Estimates from a network trained on simulations for possibly hypothetical materials:

Calculations on trigonal SrCa2Sb2 in P-3m1 (calculated at 300 K) with ML-r2SCAN+rVV10 yield a lattice thermal conductivity in 100 nm grains of 2.20 W/(m K).
Calculations on tetragonal MnFeSe2 in P-4m2 with ML-r2SCAN+rVV10 shifted to the HSE06 gap yield a refractive index at 589 nm (across c) of 3.25.
With ML-r2SCAN+rVV10, we obtain for tetragonal Rb2BeSiTe4 in I-42m a formation energy with spin-orbit coupling of -0.67 eV/atom.
With ML-r2SCAN+rVV10 and r2SCAN, we obtain for As2Se2S in R3m an electron polaron binding of 13 meV.